Surrogate-model predictions

crystal	method	remark	result
bcc Nb(100)/cubic YSe(100) junction	ML-r2SCAN+rVV10	-	work of interfacial separation 1.82 J/m²
R-3m Sr3P2O8(0001) on Pnma YScO3(110)	ML-r2SCAN+rVV10	-	work of interfacial separation 1.36 J/m²
Fm-3m HfB12(100) on P4/nmm ZrSiSe(001)	ML-r2SCAN+rVV10	-	work of interfacial separation 0.97 J/m²
antifluorite Ir2P(100)/NiAs-type RhTe(10-11) junction	ML-r2SCAN+rVV10	-	work of interfacial separation 3.24 J/m²
Pnma PdGe(101) on P4/nbm BaAl2Te4(100)	ML-r2SCAN+rVV10	this method failed a lab check: work of separation	work of interfacial separation 0.71 J/m²
hexagonal Ti(10-10)/rhombohedral Ca2PI(0001) junction	ML-r2SCAN+rVV10	this method failed a lab check: work of separation	work of interfacial separation 0.7 J/m²
tetragonal K2MgH4(001)/cubic PbSe(100) junction	ML-r2SCAN+rVV10	-	work of interfacial separation 0.29 J/m²
Im-3m Fe(110) on P42/mmc PtS(110)	ML-r2SCAN+rVV10	this method failed a lab check: work of separation	work of interfacial separation 2.98 J/m²
cubic LiBr(100)/tetragonal WO3(001) junction	ML-r2SCAN+rVV10	-	work of interfacial separation 0.33 J/m²
cubic LaS(100)/hexagonal perovskite Ba5Ta4O15(0001) junction	ML-r2SCAN+rVV10	this method failed a lab check: work of separation	work of interfacial separation 0.83 J/m²
P63/mmc Co(0001) on Cmcm YGe(010)	ML-r2SCAN+rVV10	-	work of interfacial separation 3.22 J/m²
hexagonal TaSi2(10-11)/hexagonal Dy(0001) junction	ML-r2SCAN+rVV10	-	work of interfacial separation 3.25 J/m²
I4/mcm CuAl2(101) on 4H SiC(10-10)	ML-r2SCAN+rVV10	this method failed a lab check: work of separation	work of interfacial separation 2.76 J/m²
trigonal MgBe2N2(0001)/trigonal SrMg2As2(0001) junction	ML-r2SCAN+rVV10	-	work of interfacial separation 0.57 J/m²
hexagonal VB2(10-12)/orthorhombic SrNbO3(101) junction	ML-r2SCAN+rVV10	-	work of interfacial separation 3.73 J/m²
tetragonal W5Si3(110)/cubic YZn(110) junction	ML-r2SCAN+rVV10	-	work of interfacial separation 3.28 J/m²
CuPd(110) on RuB2(210) (ruthenium diboride structure)	ML-r2SCAN+rVV10	this method has passed no lab check, and failed one on pairs that react	work of separation (WoS) 3.45 J/m²
CuPd(110) on BN(0001) (layered boron nitride structure)	ML-r2SCAN+rVV10	this method failed its lab check	work of separation (WoS) 0.53 J/m²
Cmcm ZrSi(010) on P-421c Pd4S(001)	ML-r2SCAN+rVV10	-	work of interfacial separation 3.95 J/m²
fcc Pb(111)/orthorhombic KAuO2(001) junction	ML-r2SCAN+rVV10	this method failed a lab check: work of separation	work of interfacial separation 0.26 J/m²
L12 ThRh3(100)/tetragonal Sn(110) junction	ML-r2SCAN+rVV10	-	work of interfacial separation 3.91 J/m²
Mo(110) in contact with IrO2(101) (rutile structure)	ML-r2SCAN+rVV10	this method has passed no lab check, and failed one on pairs that react	work of separation (WoS) 4.95 J/m²
P63/mmc Ti2AlN(10-10) on Im-3m Fe(100)	ML-r2SCAN+rVV10	-	work of interfacial separation 2.87 J/m²
TiN(001) in contact with BN(0001) (layered boron nitride structure)	ML-r2SCAN+rVV10	this method failed its lab check	work of separation (WoS) 0.36 J/m²
rock-salt NdS(100)/rock-salt ErAs(100) junction	ML-r2SCAN+rVV10	-	work of interfacial separation 1.75 J/m²
fcc Cu(100)/orthorhombic Pd7Se4(110) junction	ML-r2SCAN+rVV10	-	work of interfacial separation 2.6 J/m²
hexagonal MnSb(10-11)/tetragonal K2MgH4(001) junction	ML-r2SCAN+rVV10	this method failed a lab check: work of separation	work of interfacial separation 0.48 J/m²
tetragonal MnGa(001)/rhombohedral PdCoO2(0001) junction	ML-r2SCAN+rVV10	-	work of interfacial separation 5.02 J/m²
Zr(0001) in contact with CaMoO4(001) (scheelite structure)	ML-r2SCAN+rVV10	this method failed a lab check: a work of adhesion's change between two substrates	work of separation (WoS) 2.79 J/m²
L10 MnPt(110)/hexagonal K3Sb(10-10) junction	ML-r2SCAN+rVV10	this method failed a lab check: work of separation	work of interfacial separation 1.06 J/m²
hexagonal Ru7B3(10-10)/cubic HfB12(111) junction	ML-r2SCAN+rVV10	-	work of interfacial separation 5.38 J/m²
I4/mcm CuAl2(101) on P21/c Ba2TiO4(001)	ML-r2SCAN+rVV10	this method failed a lab check: work of separation	work of interfacial separation 1 J/m²